Surrogate-model predictions

fcc Cu(111)/C15 LuIr2(111) junction by ML-r2SCAN+rVV10 -> ideal work of separation (W_sep) 3.51 J/m²
hexagonal Ti(0001)/TiO2(100) (P42/mnm) junction by ML-r2SCAN+rVV10 (remark: this method failed a lab check: work of separation) -> ideal work of separation (W_sep) 3.63 J/m²
antifluorite Mg2Si(110)/tetragonal MgH2(110) junction by ML-r2SCAN+rVV10 -> ideal work of separation (W_sep) 1.09 J/m²
fcc Pd(111)/cubic YZn(110) junction by ML-r2SCAN+rVV10 -> ideal work of separation (W_sep) 4.25 J/m²
cubic ScPt3(100)/hexagonal Zn(10-10) junction by ML-r2SCAN+rVV10 -> ideal work of separation (W_sep) 3.4 J/m²
body-centered tetragonal In(110)/orthorhombic Rb2S3(010) junction by ML-r2SCAN+rVV10 (remark: this method failed a lab check: work of separation) -> ideal work of separation (W_sep) 0.45 J/m²
TiAl(101) on top of B-ended ZrB2(0001) by ML-r2SCAN+rVV10 (remark: this method has passed no lab check, and failed one on pairs that react) -> separation work 5.54 J/m²
orthorhombic ZnSiN2(100)/enargite Cu3AsS4(110) junction by ML-r2SCAN+rVV10 -> ideal work of separation (W_sep) 1.02 J/m²